Rough figures, taken from calculations and perturbed at random

Within approximate HSE06, Cl on the S sublattice next to the V_S defect in zinc-blende ZnS (space group F-43m) (remark: the host may rearrange around Cl_S–v_S(0)) is found to have a ε(+1/0) above the valence band maximum of 2.58 eV.

Within approximate HSE06, Mg in place of one Al atom next to an Y atom occupying an Al site in alpha-Al2O3 (space group R-3c) is found to have a binding energy in the neutral charge state of 0.37 eV.

Within approximate HSE06, the first-neighbour pair formed by Al at a site normally held by Zn and a vacancy on the O sublattice in wurtzite ZnO (space group P63mc) is found to have a binding energy (positive if they attract) (Fermi level at the conduction band's bottom) of -0.72 eV.

Within approximate HSE06, the As_Si-B_Si complex in silicon is found to have a E_B (neutral) of 1.5 eV.

Within approximate HSE06, a nearest-neighbor pair of a vacancy on the C site and substitutional Sc on the Si sublattice in 4H-SiC is found to have an energy lowering upon pairing, Sc_Si(-1) + v_C(0) → Sc_Si–v_C(-1) of 2.53 eV.

Within approximate HSE06, a Zr atom occupying an Al site beside substitutional Zn on the Al sublattice in wurtzite AlN (space group P63mc) is found to have a binding energy (positive if they attract) (Fermi level at mid-gap) of 0.5 eV.

A nearest-neighbor pair of a vacant gallium site and a sulfur atom occupying an arsenic site in zinc-blende GaAs was studied in approximate HSE06, where its energy of the -1/-2 transition above the valence band top equals 0.22 eV.

Within approximate HSE06, Zn in place of one Cu atom next to Zn at a Cu site in cuprite Cu2O is found to have a complex binding energy for total charge +1 of 0.6 eV.

Within approximate HSE06, interstitially diffusing Ar with charge 0 in Sc2O3 (bixbyite) is found to have a hopping barrier for long-range diffusion (in all three dimensions) of 2.66 eV.

Hf occupying one Ge site directly beside one F atom in place of a host O atom in α-quartz GeO2 was studied in approximate HSE06, where its reaction energy gain for F_O(+1) + Hf_Ge(0) → F_O–Hf_Ge(+1) equals 0.34 eV.

Within approximate r2SCAN, Zr_int^+1 in AlAs (zinc-blende, unpaired electrons: 3) (remark: If the spin changes on the way, to 1 unpaired electrons, the barrier in r2SCAN could be as low as 1.82 eV) is found to have a rate-limiting migration barrier (in all three dimensions) of 1.8 eV.

Within approximate HSE06, a Sr atom occupying a Hf site next to the O vacancy in Hf0.5Zr0.5O2 in hafnia's polar orthorhombic form, with Hf and Zr in alternate (001) planes is found to have a ε(0/-1) referenced to the valence band edge of 4.21 eV.

Interstitial Cr in the +1 charge state in MoS2 (bulk 2H, unpaired electrons: 5) was studied in approximate r2SCAN, where its migration barrier (within the (0 0 1) plane) equals 0.67 eV.

Be on Ga's site next to Be on Ga's site in wurtzite GaN was studied in approximate HSE06, where its binding energy of the neutral pair equals -0.02 eV.

The Si_Hf-Ta_Hf pair in monoclinic HfO2 was studied in approximate HSE06, where its binding energy (positive if they attract) (Si_Hf(+1) + Ta_Hf(+1) → Si_Hf–Ta_Hf(+2)) equals -0.64 eV.

Fe on Ti's site next to a vacancy of O in tetragonal SrTiO3 was studied in approximate HSE06 (remark: sensitive to the host's soft mode; the perfect host can distort, which the reference lacks), where its binding energy (positive if they attract) (Fe_Ti(+1) + v_O(+2) → Fe_Ti–v_O(+3)) equals 0.01 eV.

A complex of P replacing an In atom and P in place of one In atom in zinc-blende InP (space group F-43m) was studied in approximate HSE06, where its neutral-state association energy equals 1.13 eV.

Within approximate HSE06, N at an O site paired with a P_Si substitution in hafnon (HfSiO4) (remark: N_O–P_Si(+5) may not be converged) is found to have a transition level above valence band (+5/+2) of 0.76 eV.

The P_Si-V_Zr complex in zircon, ZrSiO4 was studied in approximate HSE06 (remark: P_Si–v_Zr can rearrange into a lower defect; the host may rearrange around v_Zr(0)), where its binding energy for all-neutral constituents equals 5.43 eV.

Within approximate r2SCAN, substitutional S on the O sublattice diffusing with a O vacancy in charge state +2 in Y3Al5O12 (space group Ia-3d) (garnet) is found to have a rate-limiting migration barrier (in all three dimensions) of 1.89 eV.

A complex of Al substituting for Zr and one F atom in an interstitial position at nearest-neighbour separation in monoclinic ZrO2 was studied in approximate HSE06 (remark: Al_Zr–F_i(0) can rearrange into a lower defect; Al_Zr–F_i can rearrange into a lower defect; the host may rearrange around F_i(0); F_i can rearrange into a lower defect), where its charge-conserving binding energy for Al_Zr(0) + F_i(0) → Al_Zr–F_i(0) equals 2 eV.

Within approximate HSE06, a single Si atom replacing N paired with a single Ti atom replacing Si at nearest-neighbour distance in beta-Si3N4 (space group P63/m) is found to have a binding energy (positive if they attract) (Si_N(+1) + Ti_Si(-1) → Si_N–Ti_Si(0)) of 1.25 eV.

The +5 state of Ta on interstitial sites in In2O3 (space group Ia-3) (bixbyite) was studied in approximate HSE06 (remark: In r2SCAN a form with the displaced host atom further from the guest, or the host further rearranged, lies up to 1.2 eV below the lowest compact form), where its migration barrier (in all three dimensions) equals 1.7 eV.

The Ga vacancy in β-Ga2O3 was studied in approximate HSE06 (remark: v_Ga(+2) can rearrange into a lower defect; the host may rearrange around v_Ga(+2); v_Ga(+1) can rearrange into a lower defect; the host may rearrange around v_Ga(+1); v_Ga can rearrange into a lower defect), where its energy of the +2/+1 transition above the valence band top equals 0.13 eV.